- GaP0.4375As0.5625–In0.0625Al0.625Ga0.3125As0.6875Sb0.3125 heterointerface on InP(001): ML-HSE06 + spin-orbit coupling (remark: this method failed a lab check) VBM of the first layer relative to the second layer 0.07 eV
- Ga0.6875In0.3125Sb–In0.25Al0.75As0.3125Sb0.6875 heterointerface on GaSb(001): ML-HSE06 + spin-orbit coupling (remark: this method failed a lab check) VBM of the first layer relative to the second layer 0.57 eV
- In0.0625Al0.25Ga0.6875As/MgS0.25Se0.75 on ZnTe(001): ML-HSE06 + spin-orbit coupling (remark: this method failed a lab check) VBM of the first layer relative to the second layer 1.89 eV
- Ga0.0625In0.9375As–In0.8125Al0.1875As0.75P0.25 heterointerface on GaAs(001): ML-HSE06 + spin-orbit coupling (remark: this method failed a lab check) VBM of the first layer relative to the second layer 0.28 eV
- GaAs–In0.0625Al0.4375Ga0.5As heterointerface on Ge(110): ML-HSE06 + spin-orbit coupling (remark: this method failed a lab check) VBM of the first layer relative to the second layer 0.22 eV
- In0.8125Ga0.1875As/In0.5625Al0.4375As0.75Sb0.25 on ZnTe(110): ML-HSE06 + spin-orbit coupling (remark: this method failed a lab check) VBM of the first layer relative to the second layer -0.03 eV
- GaSb0.0625As0.9375–GaP0.6875As0.3125 heterointerface on In0.25Al0.75P(001): ML-HSE06 + spin-orbit coupling (remark: this method failed a lab check) VBM of the first layer relative to the second layer 0.47 eV
- GaP–Al0.8125In0.1875P heterointerface on AlAs0.1875P0.8125(001): ML-HSE06 + spin-orbit coupling (remark: this method failed a lab check) VBM of the first layer relative to the second layer 0.49 eV
- Al0.6875In0.3125P–AlP0.3125As0.6875 heterointerface on GaAs(110): ML-HSE06 + spin-orbit coupling (remark: this method failed a lab check) VBM of the first layer relative to the second layer -0.16 eV
- GaSb0.625As0.375–Al0.0625In0.9375P heterointerface on GaAs(001): ML-HSE06 + spin-orbit coupling (remark: this method failed a lab check) VBM of the first layer relative to the second layer 1.13 eV
- AlP0.375Sb0.625/In0.1875Al0.8125As0.5Sb0.5 on In0.75Al0.25As(110): ML-HSE06 + spin-orbit coupling (remark: this method failed a lab check) VBM of the first layer relative to the second layer -0.02 eV
- In0.3125Al0.5Ga0.1875N–In0.1875Al0.5Ga0.3125N heterointerface on ZnO(0001): ML-HSE06 + spin-orbit coupling (remark: this method failed a lab check) VBM of the first layer relative to the second layer 0.13 eV
- Ga0.4375In0.5625As–Al0.25In0.75P heterointerface on In0.875Al0.125As(001): ML-HSE06 + spin-orbit coupling (remark: this method failed a lab check) VBM of the first layer relative to the second layer 0.42 eV
- AlAs0.5P0.3125Sb0.1875–In0.4375Al0.0625Ga0.5As heterointerface on GaAs(001): ML-HSE06 + spin-orbit coupling (remark: this method failed a lab check) VBM of the first layer relative to the second layer -0.41 eV
- In0.8125Ga0.1875As0.4375P0.5625–InP heterointerface on GaAs0.8125Sb0.1875(001): ML-HSE06 + spin-orbit coupling (remark: this method failed a lab check) VBM of the first layer relative to the second layer 0.25 eV
- Ge0.46875Si0.53125–In0.125Al0.8125Ga0.0625As heterointerface on In0.25Ga0.75As(110): ML-HSE06 + spin-orbit coupling (remark: this method failed a lab check) VBM of the first layer relative to the second layer 0.73 eV
- MgS–Al0.125In0.875P heterointerface on InP(001): ML-HSE06 + spin-orbit coupling (remark: this method failed a lab check) VBM of the first layer relative to the second layer -1.78 eV
- CdSe0.8125S0.1875–Cd0.9375Mg0.0625Se0.8125Te0.1875 heterointerface on InP(001): ML-HSE06 + spin-orbit coupling (remark: this method failed a lab check) VBM of the first layer relative to the second layer -0.38 eV
- Cd0.375Hg0.625Te–Mg0.6875Hg0.3125Te heterointerface on CdTe(001): ML-HSE06 + spin-orbit coupling (remark: this method failed a lab check) VBM of the first layer relative to the second layer 0.54 eV
- GaSb0.6875As0.3125–In0.625Ga0.375As0.1875P0.8125 heterointerface on InAs(001): ML-HSE06 + spin-orbit coupling (remark: this method failed a lab check) VBM of the first layer relative to the second layer 0.54 eV
- Ge0.875Si0.125–In0.0625Ga0.9375As0.8125P0.1875 heterointerface on Si(001): ML-HSE06 + spin-orbit coupling (remark: this method failed a lab check) VBM of the first layer relative to the second layer 0.52 eV
- Al0.625Ga0.375As0.875P0.125–Al0.8125In0.1875P heterointerface on Al0.125Ga0.875As(110): ML-HSE06 + spin-orbit coupling (remark: this method failed a lab check) VBM of the first layer relative to the second layer 0.47 eV
- MgS–In0.4375Al0.5625As0.5P0.5 heterointerface on In0.5625Al0.4375P(001): ML-HSE06 + spin-orbit coupling (remark: this method failed a lab check) VBM of the first layer relative to the second layer -2.10 eV
- Al0.375Ga0.625P0.8125Sb0.1875/Zn0.375Cd0.625S0.9375Se0.0625 on GaAs(001): ML-HSE06 + spin-orbit coupling (remark: this method failed a lab check) VBM of the first layer relative to the second layer 1.29 eV